formula & space group & method & zero-frequency electronic birefringence Δn(0) \\
\hline
cadmium indium fluoride CdInF5 & C2/c, monoclinic & ML-r²SCAN shifted to the HSE06 gap & 0.0176 \\
manganese tin oxide Mn5SnO8 & P1, triclinic & ML-r²SCAN+U shifted to the HSE06 gap & 0.28 \\
magnesium metasilicate & C2/c, monoclinic & ML-r²SCAN shifted to the HSE06 gap & 0.0206 \\
Cs4BeBi2 intermetallic & R-3m, rhombohedral & ML-r²SCAN+rVV10 shifted to the HSE06 gap & 0.30 \\
TlWOF4 & C2/m, monoclinic & ML-r²SCAN+U+rVV10 shifted to the HSE06 gap & 0.38 \\
barium tantalum oxide Ba24Ta8O43 & P1, triclinic & ML-r²SCAN shifted to the HSE06 gap & 0.034 \\
Na2BeSiS4 & I-4, tetragonal & ML-r²SCAN shifted to the HSE06 gap & 0.047 \\
potassium molybdenum tin oxide K2Mo2SnO6 & C2/m, monoclinic & ML-r²SCAN+U shifted to the HSE06 gap & 0.184 \\
barium ytterbium lead fluoride Ba2YbPbF15 & P21, monoclinic & ML-r²SCAN shifted to the HSE06 gap & 0.055 \\
Se6H6ICdNS3 & P-1, triclinic & ML-r²SCAN+rVV10 shifted to the HSE06 gap & 0.40 \\
C12H13F2OP & Cc, monoclinic & ML-r²SCAN+rVV10 shifted to the HSE06 gap & 0.129 \\
MnZnIBr3 & Cmm2, orthorhombic & ML-r²SCAN+U+rVV10 shifted to the HSE06 gap & 0.081 \\
chromium copper mercury oxide Cr3Cu4Hg2O9 & Cmc21, orthorhombic & ML-r²SCAN shifted to the HSE06 gap & 0.229 \\
Cs2KPaSe4 & Pbcn & ML-r²SCAN+rVV10 shifted to the HSE06 gap & 0.149 \\
Pr4Te3Se3 & R3m & ML-r²SCAN shifted to the HSE06 gap + SOC & 0.072 \\
calcium chromium ruthenium oxide Ca8Cr3RuO16 & I422, tetragonal & ML-r²SCAN+U shifted to the HSE06 gap & 0.192 \\
strontium silver uranium sulfide Sr2Ag2US6 & C2/m, monoclinic & ML-r²SCAN+rVV10 shifted to the HSE06 gap & 0.30 \\
Na2PbBr4 & Cmmm & ML-r²SCAN+U shifted to the HSE06 gap & 0.040 \\
MgCd2PuO6 & R3 & ML-r²SCAN shifted to the HSE06 gap & 0.070 \\
Ca2ZnAs2 & Cmc21 & ML-r²SCAN shifted to the HSE06 gap & 0.044 \\
Sr8RhAs3Cl4 & R-3m & ML-r²SCAN+rVV10 shifted to the HSE06 gap & 0.105 \\
Ba2LaGaMo2O11 & P-31m, trigonal & ML-r²SCAN+U shifted to the HSE06 gap & 0.059 \\
LuZrAsO5 & P-1, triclinic & ML-r²SCAN+rVV10 shifted to the HSE06 gap & 0.108 \\
Ba3Fe2O8 & C2 & ML-r²SCAN+U shifted to the HSE06 gap & 0.203 \\